Predictions of a model fitted to DFT for known or invented materials

ML-revTPSS predicts that La3NiPt2P3 (Pmmn) has a predicted bandgap energy of 0.00 eV.